This document contains no calculations or measurements, only machine-learned estimates of what each named method would give. Some random noise has been added.

If you need the binding energy (positive if they attract) (between neutral defects) for a complex of Br on a lattice site and Mg on a lattice site in Ge, ML-DFT-HSE06 gives about 2.5 eV.
In the ML-DFT-HSE06 description of the (Hf_Si–In_Si) defect complex in diamond cubic Si, the E_b (isolated defects minus complex) for neutral pair from neutral constituents is 1.3 eV.
Question: For C on Si's site next to Li on Si's site in diamond cubic Si (Fd-3m), what is the E_bind (neutral pair from neutral constituents, energy cost of separating the pair) in ML-DFT-HSE06? Answer: 1.2 eV.
Going by ML-DFT-HSE06, the binding energy Eb for neutral pair from neutral constituents (energy released on pairing) for the (In(Ge)–Na(i)) defect complex in zinc-blende SiGe (No. 216, modeled as an ordered alloy) should be 1.6 eV.
The ML-DFT-HSE06 data give the interstitial binding energy (relative to the existing neutral cluster and a distant neutral interstitial, positive if bound) for an extra O atom between lattice sites trapped by the Mg4V cluster in diamond cubic Si (Fd-3m) as 3.9 eV.
ML-DFT-HSE06 E_bind (positive = bound) for neutral defects for a substitutional barium impurity at the germanium site paired with a substitutional phosphorus impurity at the germanium site (Ba_Ge–P_Ge) in zinc blende SiGe (chemically ordered alloy): 1.51 eV.
In the ML-DFT-HSE06 description of F on Si's site next to N on Ge's site in zinc-blende SiGe (F-43m, an ordered alloy), the binding energy (positive if they attract) (between neutral defects) is about 2.5 eV.
ML-DFT-HSE06 puts the E_bind for neutral pair from neutral constituents (positive = bound) for Ga on the Si site neighboring Bi on the Si site in zinc-blende Si0.5Ge0.5 (ordered alloy) at 0.8 eV.
If ML-DFT-HSE06 is used for a vacancy with three Ge on neighbouring lattice sites in Si after capturing interstitial W, the resulting neutral-interstitial binding energy is about 2.9 eV.
If you need the association energy (neutral pair from neutral constituents, isolated defects minus complex) for a complex of Bi on the Si site and a Mn interstitial in zinc-blende SiGe (long-range-ordered alloy), ML-DFT-HSE06 gives 0.55 eV.
